Estimated by a model fitted to DFT

When I4/mmm Pt2Si(101) on F-43m ZnS(110) is calculated with ML-r2SCAN+rVV10 (remark: this method failed a lab check: work of separation), the work of separation is 1.05 J/m². When Pm-3m PrMg(110) on F-43m ThNiSn(100) is calculated with ML-r2SCAN+rVV10 (remark: this method failed a lab check: work of separation), the work of separation is 1.9 J/m². We ran ML-r2SCAN+rVV10 on a film of R3̄m B₁₃C₂ (011̄2) on P4₂/n Zr₃Si (110) and found that its work of separation is 5.03 J/m². When a film of Cmcm ScGe (111) on C2/c NdNbO₄ (010) is calculated with ML-r2SCAN+rVV10 (remark: this method failed a lab check: work of separation), the work of separation is 1.17 J/m². We ran ML-r2SCAN+rVV10 on a film of I4/mmm NbPd₃ (001) on I4/mcm Cr₅B₃ (101) and found that its work of separation is 5.42 J/m². We ran ML-r2SCAN+rVV10 on a film of Fm3̄m Au (111) on Im3̄m K (110) and found that its work of separation is 1.33 J/m². We ran ML-r2SCAN+rVV10 on a film of Fm3̄m LuS (100) on Fm3̄m CoSi₂ (111) and found that its work of separation is 1.99 J/m². When a film of Fddd TiSi₂ (010) on P6₂22 TaGe₂ (101̄1) is calculated with ML-r2SCAN+rVV10, the work of separation is 3.06 J/m². We ran ML-r2SCAN+rVV10 on Pbcn W2C(111) on I4/mmm In(001) and found that its work of separation is 2.76 J/m². When a film of P4/mbm Ta₃B₂ (111) on Pnma Sn₂S₃ (001) is calculated with ML-r2SCAN+rVV10 (remark: this method failed a lab check: work of separation), the work of separation is 2.68 J/m². We ran ML-r2SCAN+rVV10 on a film of Fm3̄m BaF₂ (111) on P3̄m1 MgBe₂N₂ (0001) and found that its work of separation is 0.56 J/m². We ran ML-r2SCAN+rVV10 on P63/m Nb3S4(10-10) on Fm-3m LaH2(110) and found that its work of separation is 1.56 J/m². We ran ML-r2SCAN+rVV10 on a film of Ccce AuSn₄ (001) on Cmcm CrB (111) and found that its work of separation is 1.59 J/m². When Fm-3m MgS(100) on C2/m Al2O3(100) is calculated with ML-r2SCAN+rVV10, the work of separation is 0.35 J/m². When a film of Fd3̄m LuIr₂ (100) on F4̄3m NbFeSb (100) is calculated with ML-r2SCAN+rVV10 (remark: this method failed a lab check: work of separation), the work of separation is 3.38 J/m². When Sr (111) deposited on rhombohedral trifluoride-type AlF₃ (112̄0) is calculated with ML-r2SCAN+rVV10 (remark: this method failed a lab check: a work of adhesion's change between two substrates), the work of separation is 0.64 J/m². When Pnma YCrO3(100) on Fd-3m Ca2Nb2O7(110) is calculated with ML-r2SCAN+rVV10, the work of separation is 1.2 J/m². We ran ML-r2SCAN+rVV10 on a film of Pm3̄m PrHg (110) on P4/mmm TaRu (110) and found that its work of separation is 2.82 J/m². When a film of Pm3̄m ScRh₃ (110) on Fm3̄m Al (111) is calculated with ML-r2SCAN+rVV10, the work of separation is 4.95 J/m². We ran ML-r2SCAN+rVV10 on a film of Fm3̄m Pb (100) on Fm3̄m CoSi₂ (110) and found that its work of separation is 1.61 J/m². When Zn(0001) on Ta-ended Ta2N(10−11) (ε-Fe2N structure) is calculated with ML-r2SCAN+rVV10 (remark: this method has passed no lab check, and failed one on pairs that react), the work of separation is 3.43 J/m². When a film of P4₂/n Zr₃Si (110) on P6₃/mmc Hf (0001) is calculated with ML-r2SCAN+rVV10, the work of separation is 3.76 J/m². When NiAl (110) deposited on molybdite-type MoO₃ (100) is calculated with ML-r2SCAN+rVV10 (remark: this method failed a lab check: a work of adhesion's change between two substrates), the work of separation is 1.33 J/m². When a film of Cmcm ScSi (001) on Pnma PdSi (101) is calculated with ML-r2SCAN+rVV10, the work of separation is 2.27 J/m².